monolayer MoSSe (Se side down) on NbSe2 by ML-r2SCAN+rVV10 -> unrelaxed work of separation W_sep 0.32 J m-2
PtTe2 monolayer in contact with Sb(01-12) by ML-r2SCAN+rVV10 -> unrelaxed work of separation W_sep 0.41 J m-2
monolayer PbI2 on In(001) by ML-r2SCAN+rVV10 -> unrelaxed work of separation W_sep 0.24 J m-2
antimonene monolayer in contact with Hf(0001) by ML-r2SCAN+rVV10 -> unrelaxed work of separation W_sep 1.93 J m-2
MoSe2 monolayer in contact with AuIn2(111) by ML-r2SCAN+rVV10 -> unrelaxed work of separation W_sep 0.44 J m-2
ZrSe3 monolayer in contact with Co(10-10) by ML-r2SCAN+rVV10 -> unrelaxed work of separation W_sep 2.29 J m-2
SnS2 monolayer in contact with Tl(10-10) by ML-r2SCAN+rVV10 -> unrelaxed work of separation W_sep 0.54 J m-2
arsenene monolayer in contact with Au(110) by ML-r2SCAN+rVV10 -> unrelaxed work of separation W_sep 1.00 J m-2